Values estimated by a neural network for possibly hypothetical materials.

ML-r2SCAN+rVV10 run on AlSb (space group Pbcm) finished: shear modulus G = 22.2 GPa
ML-r2SCAN+rVV10 run on Na₂Hf₂TiTl₄ICl₁₇ (space group P3̄m1) finished: hole effective mass m_p* = 2.08 m0
ML-HSE06 run on Sr₁₆Zr₉Ta₇O₄₁N₇ (space group P1) finished: predicted band-gap energy = 3.22 eV
ML-r2SCAN+rVV10 run on KCl(100) [Fm3̄m]/BaAu₂O₄(112) [I4₁/a] (remark: this method failed a lab check) finished: separation work = 0.62 J m⁻²
ML-r2SCAN+rVV10 run on Cs₂Ca₃MgU₂As₆ (space group Cm) finished: hole effective mass m_p* = 5.9 m0
ML-r2SCAN run on scandium (space group P6₃/mmc), single copper impurity atom finished: dissolution energy from the elemental solute = 0.23 eV
ML-r2SCAN+rVV10 with HSE06 band edges run on Sm₂O₂Te(103) [I4/mmm]/SmSF(001) [P4/nmm] heterojunction (remark: 4f levels left out) finished: valence band offset ΔE_v (positive if lower in the substrate) = 1.41 eV
ML-r2SCAN run on FeHf5Te3 (space group Pnma) (remark: without LO-TO splitting) finished: ω_max(Γ) = 254 cm-1
ML-r2SCAN+rVV10 run on amorphous Te65Mo35 oxynitride with 64% N (remark: a learned potential made the glass) finished: E_form = -0.65 eV/atom
ML-r2SCAN+rVV10 run on 1L HfS₂ on an Ir(100) electrode finished: unrelaxed separation energy per unit area = 2.03 J m⁻²
ML-HSE06 run on TiH₁₂C₈O₆ (space group P1̄) finished: electronic part of the relative permittivity (ε_el) = 2.81
ML-r2SCAN run on RuIr₃Te₈ (0001) (space group P3̄m1) finished: work function Φ = 5.06 eV